Au₃YF₁₂ (space group R3̄c, #167) by ML-r2SCAN meta-GGA → maximum polar LO phonon wavenumber 659 1/cm
Cd3SeSO (space group C2) by ML-r2SCAN+rVV10 and r2SCAN → maximum polar LO phonon wavenumber 474 1/cm
BaHBr (space group R3̄m, #166) by ML-r2SCAN and r2SCAN+rVV10 → maximum polar LO phonon wavenumber 968 1/cm
GaScZnTeS₃ (space group P1, #1) by ML-r2SCAN and r2SCAN+rVV10 → maximum polar LO phonon wavenumber 393 1/cm
TlY2CuS4 (space group Cmcm) by ML-r2SCAN meta-GGA → maximum polar LO phonon wavenumber 335 1/cm
ReCs₂Br₆ (space group Fm3̄m, #225) by ML-r2SCAN+rVV10 and HSE06 → maximum polar LO phonon wavenumber 228 1/cm
Sn₃Pb₅TiRb₂Cs₁₀S₄ (space group P1̄, #2) by ML-r2SCAN and r2SCAN+rVV10 → maximum polar LO phonon wavenumber 336 1/cm
Gd₂BaO₄ (space group Fd3̄m, #227) by ML-r2SCAN meta-GGA → maximum polar LO phonon wavenumber 522 1/cm
Ba2YInTe5 (space group Cmc21) by ML-r2SCAN and r2SCAN+rVV10 → maximum polar LO phonon wavenumber 200 1/cm
LaTeBr (space group P4/nmm, #129) by ML-r2SCAN and r2SCAN+rVV10 → maximum polar LO phonon wavenumber 185 1/cm
Pt₂SiO₆ (space group C2/m, #12) by ML-r2SCAN and r2SCAN+rVV10 → maximum polar LO phonon wavenumber 771 1/cm
Ga₂CdSe₄ (space group I4̄, #82) by ML-r2SCAN and r2SCAN+rVV10 → maximum polar LO phonon wavenumber 272 1/cm
V₄Sb₆O₂₅ (space group C2/m, #12) by ML-r2SCAN and PBEsol+U → maximum polar LO phonon wavenumber 1012 1/cm
As4Te2S3 (space group Cc) by ML-r2SCAN+rVV10 and r2SCAN → maximum polar LO phonon wavenumber 375 1/cm
Cs4ZnSnS6 (space group P21/c) by ML-r2SCAN+rVV10 and r2SCAN → maximum polar LO phonon wavenumber 419 1/cm
AlIn₄N₅ (space group C222₁, #20) by ML-r2SCAN and HSE06 → maximum polar LO phonon wavenumber 726 1/cm